Estimated by a model fitted to DFT

ML-estimated r2SCAN+rVV10 run on α-V₂C(010)/hexagonal Hf(101̄0) interface finished: interfacial work of separation = 4.88 J/m²
ML-estimated r2SCAN+rVV10 run on Sn(100) on top of ZrSi(210) (FeB structure) (remark: this method has passed no lab check, and failed one on pairs that react) finished: interfacial work of separation = 1.64 J/m²
ML-estimated r2SCAN+rVV10 run on 413 MAX phase AlTi₄N₃(0001)/palmierite-type Ba₃V₂O₈(0001) interface (remark: this method failed a lab check: work of separation) finished: interfacial work of separation = 0.63 J/m²
ML-estimated r2SCAN+rVV10 run on chalcopyrite-type CuPN₂(100)/tetragonal MgF₂(100) interface finished: interfacial work of separation = 0.68 J/m²
ML-estimated r2SCAN+rVV10 run on P3121 Te(10-10) on P42/mnm FeGa3(101) finished: interfacial work of separation = 1.69 J/m²
ML-estimated r2SCAN+rVV10 run on rhombohedral LaCuO₃(011̄2)/pyrite-type PtAs₂(100) interface (remark: this method failed a lab check: work of separation) finished: interfacial work of separation = 2.19 J/m²
ML-estimated r2SCAN+rVV10 run on Mo(110) on Y-ended YB2(0001) (aluminium diboride structure) (remark: this method has passed no lab check, and failed one on pairs that react) finished: interfacial work of separation = 3.19 J/m²
ML-estimated r2SCAN+rVV10 run on Ca(001) on top of Ru-terminated RuSi(111) (caesium chloride structure) (remark: this method has passed no lab check, and failed one on pairs that react) finished: interfacial work of separation = 2.76 J/m²
ML-estimated r2SCAN+rVV10 run on orthorhombic SrSn(010)/cubic YB₆(111) interface finished: interfacial work of separation = 0.99 J/m²
ML-estimated r2SCAN+rVV10 run on delafossite PtCoO₂(0001)/cubic HfRu(111) interface finished: interfacial work of separation = 5.63 J/m²
ML-estimated r2SCAN+rVV10 run on tetragonal CuAu(110)/tetragonal TiAl(001) interface finished: interfacial work of separation = 3.92 J/m²
ML-estimated r2SCAN+rVV10 run on fcc Pt(110)/cubic Ir(110) interface finished: interfacial work of separation = 5.95 J/m²
ML-estimated r2SCAN+rVV10 run on P21/c Ca3WO6(010) on Fd-3m Ge(110) finished: interfacial work of separation = 1.31 J/m²
ML-estimated r2SCAN+rVV10 run on rutile IrO₂(110)/cubic Ir(110) interface finished: interfacial work of separation = 2.84 J/m²
ML-estimated r2SCAN+rVV10 run on Bi(0001) on LaOCl(001) (matlockite structure) (remark: this method failed a lab check: a work of adhesion's change between two substrates) finished: interfacial work of separation = 0.27 J/m²
ML-estimated r2SCAN+rVV10 run on bcc Mo(111)/tetragonal Bi₂O₂Te(101) interface (remark: this method failed a lab check: work of separation) finished: interfacial work of separation = 2.59 J/m²
ML-estimated r2SCAN+rVV10 run on cubic Pd₃Sn(100)/cubic Sr₃SnO(110) interface finished: interfacial work of separation = 1.93 J/m²
ML-estimated r2SCAN+rVV10 run on orthorhombic CoB(210)/cubic AlAs(110) interface (remark: this method failed a lab check: work of separation) finished: interfacial work of separation = 1.84 J/m²
ML-estimated r2SCAN+rVV10 run on P4/mmm CoPt(100) on P63/mmc GaS(0001) (remark: this method failed a lab check: work of separation) finished: interfacial work of separation = 1.04 J/m²
ML-estimated r2SCAN+rVV10 run on cubic RuAl(111)/cubic SrF₂(111) interface (remark: this method failed a lab check: work of separation) finished: interfacial work of separation = 1.07 J/m²
ML-estimated r2SCAN+rVV10 run on hexagonal Pm(0001)/rhombohedral MoS₂(0001) interface (remark: this method failed a lab check: work of separation) finished: interfacial work of separation = 1.66 J/m²
ML-estimated r2SCAN+rVV10 run on D03 Fe₃Al(100)/rock-salt MgO(100) interface (remark: this method failed a lab check: work of separation) finished: interfacial work of separation = 1.82 J/m²
ML-estimated r2SCAN+rVV10 run on tetragonal CsN₃(100)/hexagonal ZnS(101̄0) [4H polytype] interface finished: interfacial work of separation = 0.5 J/m²
ML-estimated r2SCAN+rVV10 run on Fm-3m Al(111) on Pnma LaGaO3(110) (remark: this method failed a lab check: work of separation) finished: interfacial work of separation = 1.49 J/m²
ML-estimated r2SCAN+rVV10 run on rhombohedral GeTe(112̄0)/rhombohedral RbLaS₂(101̄4) interface finished: interfacial work of separation = 0.46 J/m²
ML-estimated r2SCAN+rVV10 run on cubic FeRh(111)/rhombohedral Y₂C(0001) interface finished: interfacial work of separation = 3.16 J/m²
ML-estimated r2SCAN+rVV10 run on δ-Ni₂Si(100)/orthorhombic Ag₃PSe₄(110) interface (remark: this method failed a lab check: work of separation) finished: interfacial work of separation = 1.69 J/m²
ML-estimated r2SCAN+rVV10 run on B2 HoMg(100)/rock-salt ThSe(100) interface finished: interfacial work of separation = 1.42 J/m²
ML-estimated r2SCAN+rVV10 run on P4/mmm NbRu(101) on I4/mcm Hf2Ge(112) finished: interfacial work of separation = 3.8 J/m²
ML-estimated r2SCAN+rVV10 run on rhombohedral CaGa₂As₂(101̄4)/orthorhombic InSbS₃(001) interface finished: interfacial work of separation = 0.86 J/m²
ML-estimated r2SCAN+rVV10 run on cubic AlAs(110)/tetragonal Bi₂O₂Te(103) interface finished: interfacial work of separation = 1.11 J/m²
ML-estimated r2SCAN+rVV10 run on β-TeO₃(0001)/rhombohedral LiCoO₂(0001) interface finished: interfacial work of separation = 2.18 J/m²